Machine-learning estimates for known or invented materials.

amorphous SiO2/HfO2 with a mixed-oxide dipole layer (50% Nd, 50% Y) | ML-r2SCAN meta-GGA (remark: a learned potential made the glass; this method failed a lab check; the HfO2 is largely crystalline) | threshold voltage shift: -0.50 V
amorphous SiO2/HfO2 with an oxide layer of 50% Ti and 50% U | ML-r2SCAN meta-GGA (remark: a learned potential made the glass; this method failed a lab check; the HfO2 is largely crystalline) | threshold voltage shift: -0.21 V
amorphous SiO2/HfO2 with a mixed-oxide dipole layer (50% B, 50% Pa) | ML-r2SCAN meta-GGA (remark: a learned potential made the glass; this method failed a lab check; the HfO2 is largely crystalline) | threshold voltage shift: -0.24 V
(Al,Sm)Ox-inserted amorphous SiO2/HfO2 at a cation dose of 3.6×10¹⁴ cm⁻² (50% Al, 50% Sm) | ML-r2SCAN meta-GGA (remark: a learned potential made the glass; this method failed a lab check; the HfO2 is largely crystalline) | threshold voltage shift: -0.25 V
amorphous SiO2/HfO2 with an oxide layer of 50% Dy and 50% V | ML-r2SCAN meta-GGA (remark: a learned potential made the glass; this method failed a lab check; the HfO2 is largely crystalline) | threshold voltage shift: -0.22 V
amorphous SiO2/HfO2 with an oxide layer of 50% Al and 50% Bi | ML-r2SCAN meta-GGA (remark: a learned potential made the glass; this method failed a lab check; the HfO2 is largely crystalline) | threshold voltage shift: -0.35 V
a-SiO2/BO_x/a-HfO2 (3.6×10¹⁴ B atoms/cm² in the interlayer) | ML-r2SCAN meta-GGA (remark: a learned potential made the glass; this method failed a lab check; the HfO2 is largely crystalline) | threshold voltage shift: -0.14 V
amorphous SiO2/HfO2 with a mixed-oxide dipole layer (75% In, 25% Ba) | ML-r2SCAN meta-GGA (remark: a learned potential made the glass; this method failed a lab check; the HfO2 is largely crystalline) | threshold voltage shift: -0.60 V
amorphous SiO2/HfO2 with an oxide layer of 75% Pr and 25% B | ML-r2SCAN meta-GGA (remark: a learned potential made the glass; this method failed a lab check; the HfO2 is largely crystalline) | threshold voltage shift: -0.51 V
amorphous SiO2/HfO2 with a mixed-oxide dipole layer (50% B, 50% Bi) | ML-r2SCAN meta-GGA (remark: a learned potential made the glass; this method failed a lab check; the HfO2 is largely crystalline) | threshold voltage shift: -0.60 V
amorphous SiO2/HfO2 with a mixed-oxide dipole layer (50% Mo, 50% Pm) | ML-r2SCAN meta-GGA (remark: a learned potential made the glass; this method failed a lab check; the HfO2 is largely crystalline) | threshold voltage shift: -0.35 V
amorphous SiO2/HfO2 with a mixed-oxide dipole layer (75% V, 25% Te) | ML-r2SCAN meta-GGA (remark: a learned potential made the glass; this method failed a lab check; the HfO2 is largely crystalline) | threshold voltage shift: -0.47 V
amorphous SiO2/HfO2 with a mixed-oxide dipole layer (75% Tm, 25% Mo) | ML-r2SCAN meta-GGA (remark: a learned potential made the glass; this method failed a lab check; the HfO2 is largely crystalline) | threshold voltage shift: -0.17 V
(La,Sm)Ox-inserted amorphous SiO2/HfO2 at a cation dose of 3.6×10¹⁴ cm⁻² (50% La, 50% Sm) | ML-r2SCAN meta-GGA (remark: a learned potential made the glass; this method failed a lab check; the HfO2 is largely crystalline) | threshold voltage shift: -0.58 V
amorphous SiO2–HfO2 dielectric stack incorporating an interlayer of terbium oxide | ML-r2SCAN meta-GGA (remark: a learned potential made the glass; this method failed a lab check; the HfO2 is largely crystalline) | threshold voltage shift: -0.41 V
amorphous SiO2/HfO2 with a mixed-oxide dipole layer (50% La, 50% Ta) | ML-r2SCAN meta-GGA (remark: a learned potential made the glass; this method failed a lab check; the HfO2 is largely crystalline) | threshold voltage shift: -0.36 V
(Dy,Sn)Ox-inserted amorphous SiO2/HfO2 at a cation dose of 3.6×10¹⁴ cm⁻² (50% Dy, 50% Sn) | ML-r2SCAN meta-GGA (remark: a learned potential made the glass; this method failed a lab check; the HfO2 is largely crystalline) | threshold voltage shift: -0.20 V
amorphous SiO2/HfO2 with a mixed-oxide dipole layer (50% B, 50% Ta) | ML-r2SCAN meta-GGA (remark: a learned potential made the glass; this method failed a lab check; the HfO2 is largely crystalline) | threshold voltage shift: -0.22 V
amorphous SiO2/HfO2 with a mixed-oxide dipole layer (75% Nb, 25% W) | ML-r2SCAN meta-GGA (remark: a learned potential made the glass; this method failed a lab check; the HfO2 is largely crystalline) | threshold voltage shift: -0.23 V
amorphous SiO2–HfO2 dielectric stack incorporating an interlayer of tellurium oxide | ML-r2SCAN meta-GGA (remark: a learned potential made the glass; this method failed a lab check; the HfO2 is largely crystalline) | threshold voltage shift: -0.91 V
amorphous SiO2/HfO2 with a mixed-oxide dipole layer (75% Be, 25% Ge) | ML-r2SCAN meta-GGA (remark: a learned potential made the glass; this method failed a lab check; the HfO2 is largely crystalline) | threshold voltage shift: 0.13 V
amorphous SiO2/HfO2 with a mixed-oxide dipole layer (75% Lu, 25% Mg) | ML-r2SCAN meta-GGA (remark: a learned potential made the glass; this method failed a lab check; the HfO2 is largely crystalline) | threshold voltage shift: -0.26 V
a-SiO2/NbO_x/a-HfO2 (10.9×10¹⁴ Nb atoms/cm² in the interlayer) | ML-r2SCAN meta-GGA (remark: a learned potential made the glass; this method failed a lab check; the HfO2 is largely crystalline) | threshold voltage shift: -0.24 V
amorphous SiO2/HfO2 with a mixed-oxide dipole layer (75% Ga, 25% Ge) | ML-r2SCAN meta-GGA (remark: a learned potential made the glass; this method failed a lab check; the HfO2 is largely crystalline) | threshold voltage shift: 0.11 V